Formula  Space group  Case  Functional  Remark  Result
Zr(0001) on Li2CO3(001) (zabuyelite structure)  -  -  ML-r2SCAN+rVV10 with HSE06 band edges  -  Ec − EF at the interface 2.4 eV
monolayer α-In2Se3 (octahedral In down) on AuAl2(111)  -  -  ML-r2SCAN+rVV10  -  unrelaxed work of separation W_sep 1.4 J m-2
amorphous As46Ge28Se26  -  -  ML-r2SCAN+rVV10  a learned potential made the glass  mass density ρm 4.8 g cm⁻³
orthorhombic SiSe2 (silicon diselenide)  Ibam, #72  F(Se) center  ML-HSE06  further charges may be stable  donor level (+/0) above Ev 1.2 eV